Machine-learning estimates, not calculations

crystal; theory; remark; result
Be(0001) on a Sn-terminated 211 MAX-type Zr₂SnC(0001) substrate; estimated r2SCAN+rVV10; this method has passed no lab check, and failed one on pairs that react; interface separation energy 1.8 J/m^2
I4/mmm Mn2Au(110) on I4/mcm TiSb2(112); estimated r2SCAN+rVV10; -; work of separation per unit area 2.02 J/m^2
CuZn(110) on C-ended Ti3AlC(111) (antiperovskite structure); estimated r2SCAN+rVV10; this method has passed no lab check, and failed one on pairs that react; interface separation energy 3.05 J/m^2
film of MgCu₂(100) (Fd-3m) on RbLuO₂(10-14) (R-3m); estimated r2SCAN+rVV10; this method failed a lab check: work of separation; work of separation per unit area 0.77 J/m^2
I4/mmm Ba2SnO4(001) on I4/mmm Ba2ZrO4(001); estimated r2SCAN+rVV10; -; work of separation per unit area 1.48 J/m^2
film of PbF₂(110) (Fm-3m) on CsPbBr₃(110) (Pm-3m); estimated r2SCAN+rVV10; -; work of separation per unit area 0.34 J/m^2
Imm2 Cu2GeTe3(101) on P63/mmc InSe(0001); estimated r2SCAN+rVV10; this method failed a lab check: work of separation; work of separation per unit area 0.33 J/m^2
film of Au(111) (Fm-3m) on CaSnF₆(11-20) (R-3); estimated r2SCAN+rVV10; this method failed a lab check: work of separation; work of separation per unit area 0.38 J/m^2